- NbSi2 (11−21) covered by Pb (111): ML-r²SCAN+rVV10 (remark: this method failed a lab check) interfacial work of separation 1.44 J m-2
- LiYF4 (112) covered by Sn (100): ML-r²SCAN+rVV10 with HSE06 band edges Schottky barrier height for electrons 4.04 eV